{"compound": "ZnCdSe (37.5% Zn)/In₀.₈₇₅Ga₀.₁₂₅As₀.₈₇₅Sb₀.₁₂₅ interface, strained to In₀.₇₅Al₀.₂₅As (001)", "method": "ML-HSE06+SOC", "remark": "this method failed a lab check", "conduction-band offset (In₀.₈₇₅Ga₀.₁₂₅As₀.₈₇₅Sb₀.₁₂₅ minus Zn₀.₃₇₅Cd₀.₆₂₅Se) [eV]": -0.38}
{"compound": "HgMgS (25% Hg)/Al₀.₂₅Ga₀.₇₅As₀.₆₂₅Sb₀.₃₇₅ interface, strained to GaAs (110)", "method": "ML-HSE06+SOC", "remark": "this method failed a lab check", "conduction-band offset (Al₀.₂₅Ga₀.₇₅As₀.₆₂₅Sb₀.₃₇₅ minus Hg₀.₂₅Mg₀.₇₅S) [eV]": 0.42}
{"compound": "In0.5Al0.0625Ga0.4375As/In0.5625Al0.4375P on AlAs0.5625Sb0.4375(001)", "method": "ML-HSE06+SOC", "remark": "this method failed a lab check", "conduction-band offset (In₀.₅₆₂₅Al₀.₄₃₇₅P minus In₀.₅Al₀.₀₆₂₅Ga₀.₄₃₇₅As) [eV]": 0.62}
{"compound": "MgSe/InAs0.625P0.375 on InP(110)", "method": "ML-HSE06+SOC", "remark": "this method failed a lab check", "conduction-band offset (InAs₀.₆₂₅P₀.₃₇₅ minus MgSe) [eV]": -0.99}
{"compound": "In0.5Al0.5As0.9375Sb0.0625/Al0.5625Ga0.4375As on InP(001)", "method": "ML-HSE06+SOC", "remark": "this method failed a lab check", "conduction-band offset (Al₀.₅₆₂₅Ga₀.₄₃₇₅As minus In₀.₅Al₀.₅As₀.₉₃₇₅Sb₀.₀₆₂₅) [eV]": 0.26}
{"compound": "InGaAs (50% In)/ZnSeS (62.5% S) interface, strained to InP (001)", "method": "ML-HSE06+SOC", "remark": "this method failed a lab check", "conduction-band offset (ZnSe₀.₃₇₅S₀.₆₂₅ minus In₀.₅Ga₀.₅As) [eV]": 0.58}
{"compound": "In0.25Al0.25Ga0.5As/InAs on InP(110)", "method": "ML-HSE06+SOC", "remark": "this method failed a lab check", "conduction-band offset (InAs minus In₀.₂₅Al₀.₂₅Ga₀.₅As) [eV]": -0.34}
{"compound": "InAs0.125P0.875/Al0.3125Ga0.6875As0.4375Sb0.5625 on InP(001)", "method": "ML-HSE06+SOC", "remark": "this method failed a lab check", "conduction-band offset (Al₀.₃₁₂₅Ga₀.₆₈₇₅As₀.₄₃₇₅Sb₀.₅₆₂₅ minus InAs₀.₁₂₅P₀.₈₇₅) [eV]": 0.56}